Task: estimate the ML-r2SCAN+rVV10 result for the (10-1) surface of Na4ThCd2SiS8 in P-1.
Answer: ionization potential (IP) 5.0 eV